crystal	space group	theory	onset of direct absorption at 10 per μm [eV]
NaZn2Cu6F17	R32, rhombohedral	ML-r2SCAN shifted to the HSE06 gap	5.12
CsCa2RhCl8	R-3, rhombohedral	ML-r2SCAN+U+rVV10 shifted to the HSE06 gap	4.07
Ti2Pt2GaBi	P2_1, monoclinic	ML-r2SCAN shifted to the HSE06 gap	1.74
Gd3ScAg4Sn2O12	C2/c, monoclinic	ML-r2SCAN shifted to the HSE06 gap	4.63
NaZn2AlTe4	I-4	ML-r2SCAN shifted to the HSE06 gap	3.27
C19H11I2MnBr3	P6_3/m, hexagonal	ML-r2SCAN+rVV10 shifted to the HSE06 gap	3.82
K2ZnPo2	Ibam, orthorhombic	ML-r2SCAN+rVV10 shifted to the HSE06 gap	2.73
NaSr2NpO6	P21/c	ML-r2SCAN shifted to the HSE06 gap	4.29